Neural-network predictions for real and hypothetical materials (not calculations):

| formula | symmetry | case | functional | remark | result |
|---|---|---|---|---|---|
| beryllium tin sulfide Be2SnS4 | I-4, no. 82 | Tl on the Be site | an ML model of the study of a defect (r²SCAN, against HSE06's band edges, with one trapped carrier's self-interaction removed) | further charges may be stable | defect's formation energy in mid-gap, under the growth that favours it 0.87 eV |
| Y3SbO7 | C2221, no. 20 | missing O atom, at the defect's most favorable μ limit | ML-r²SCAN with HSE06 band edges | further charges may be stable | formation energy with Fermi level in mid gap 0.91 eV |
| Na2Ge2Se5 | Cmcm | F on Se's site, in the growth that favours it most | ML-r²SCAN+rVV10 with HSE06 band edges | further charges may be stable | formation energy with Fermi level in mid gap 1.21 eV |
| VCo2Mo3W6O26 | P-1, no. 2 | Cl on the O site, at the defect's most favorable μ limit | ML-r²SCAN with HSE06 band edges | further charges may be stable | formation energy with Fermi level in mid gap 1.70 eV |
| InSiTe3 | P-31m, no. 162 | I on the Te site, at the defect's most favorable μ limit | ML-r²SCAN+rVV10 with HSE06 band edges | further charges may be stable | formation energy with Fermi level in mid gap 0.66 eV |
| strontium tin oxide Sr4Sn4O11 | P1, no. 1 | H at an interstitial site | an ML model of the study of a defect (r²SCAN, against HSE06's band edges) | further charges may be stable | defect's formation energy in mid-gap, under the growth that favours it 0.83 eV |
| KGa2AsSe2 | I-4m2, no. 119 | Br on the Se site, at the defect's most favorable μ limit | ML-r²SCAN with HSE06 band edges | further charges may be stable | formation energy with Fermi level in mid gap 0.67 eV |
| Cd3Se2S | Cc, no. 9 | N on the Se site | an ML model of the study of a defect (r²SCAN+rVV10, against HSE06's band edges) | further charges may be stable | defect's formation energy in mid-gap, under the growth that favours it 3.06 eV |
| beryllium cadmium zinc telluride BeCd2ZnTe4 | I-4, no. 82 | missing Te atom, at the defect's most favorable μ limit | ML-r²SCAN+rVV10 with HSE06 band edges | further charges may be stable | formation energy with Fermi level in mid gap 1.92 eV |
| BeAl2SiN4 | I-4, no. 82 | H at an interstitial site | an ML model of the study of a defect (r²SCAN, against HSE06's band edges, with one trapped carrier's self-interaction removed) | further charges may be stable | defect's formation energy in mid-gap, under the growth that favours it 1.71 eV |
| Y2Se3 (yttrium(III) selenide) | C2/m, no. 12 | Y-on-Se antisite, at the defect's most favorable μ limit | ML-r²SCAN+rVV10 with HSE06 band edges | further charges may be stable | formation energy with Fermi level in mid gap 1.58 eV |
| Sc7NbMo7O30F8 | P21/c, no. 14 | F-on-O antisite, at the defect's most favorable μ limit | ML-r²SCAN with HSE06 band edges | further charges may be stable | formation energy with Fermi level in mid gap -0.16 eV |
| ZnTiO3 (zinc metatitanate) | R3c, no. 161 | Rh on the Zn site, at the defect's most favorable μ limit | ML-r²SCAN with HSE06 band edges | further charges may be stable | formation energy with Fermi level in mid gap -0.09 eV |
| Ti3GeO8 | C222, no. 21 | N on the O site, at the defect's most favorable μ limit | ML-r²SCAN with HSE06 band edges | further charges may be stable | formation energy with Fermi level in mid gap 2.86 eV |
| SiSeS | P21/c | P on Si's site, in the growth that favours it most | ML-r²SCAN+rVV10 with HSE06 band edges | further charges may be stable | formation energy with Fermi level in mid gap 0.97 eV |
| ScSb3Te6 | R-3m, no. 166 | H at an interstitial site, at the defect's most favorable μ limit | ML-r²SCAN+rVV10 with HSE06 band edges | further charges may be stable | formation energy with Fermi level in mid gap 1.69 eV |